Source of all values: a machine-learned model estimating the named method's output, not calculations or measurements. Some random noise has been added.

Note on the nearest-neighbour pair of the Cu interstitial and the Zr-on-Ge substitution in SiGe, ordered as zinc blende (the real alloy is random): complex binding energy (sum of the two neutral formation energies minus that of the neutral pair) with ML-HSE06 is 0.6 eV.
Q: What is the ML-HSE06 pair binding energy (neutral charge states, negative if unbound) for Cl on a host lattice site in the first coordination shell of substitutional Cr on the Si site in Si? A: 2.2 eV.
For the Cu(111)/ZrC(001) (rock salt structure) interface after the addition of 10.5 Cl atoms per square nanometre (remark: this method has passed no lab check, and failed one on pairs that react), we find the ML-r2SCAN+rVV10 relaxed work of adhesion to be 1.0 J/m².
At the ML-r2SCAN level, the segregation energy (minimum dopant energy over interface sites minus its energy within the semiconductor) for the C interstitial placed at the amorphous Al0.8Y0.2O1.5-on-Ge(001) interface (remark: an idealized interface; a learned potential made the glass) is about -1.25 eV.
Method: ML-r2SCAN; property: relaxed work of separation; structure: Fe(110) in contact with Co-ended FeSi-type CoSi(111) across an interface containing 4.5e14 H atoms per square centimetre (remark: not checked against measurements); value: about 4.4 J/m².
For the film-substrate work of separation (including relaxation, with the impurity remaining on the surface where it is more stable) for the Co(0001)/TiC(110) (rock salt structure) interface with 7.6 atoms/nm² of O (remark: not checked against measurements), the ML-r2SCAN value is 2.20 J/m².
For a system consisting of bulk 2H-WSe2 with Hf at an interstitial site sitting right next to the Te_Se substitutional defect, the ML-HSE06 binding energy (cost of moving the two defects far apart, all species neutral) is 0.0 eV.
In the case of the O_i defect at the In (body-centred tetragonal)/SiGe(001) interface (remark: an idealized interface), the segregation energy (minimum dopant energy over interface sites minus its energy within the semiconductor) from ML-r2SCAN is about -0.5 eV.
System: an interface holding 8.6 B atoms per square nanometre between Cu(111) and LaGaO3(100) (orthorhombic perovskite structure) (remark: not checked against measurements); functional: ML-r2SCAN; relaxed separation energy per unit area: 1.5 J/m².
